Machine-learning estimates, not calculations

At the ML-r²SCAN level, the Se–vacancy pair moving on the O sublattice in ZrSiO$_{4}$ (space group I4$_{1}$/amd) (zircon-type, charge state -2) shows a migration barrier of 4.33 eV.
According to ML-estimated r²SCAN, Cu$_\text{i}$ migration in SiC (space group P6$_{3}$mc) (4H, charge state 0) has a migration barrier of 1.21 eV.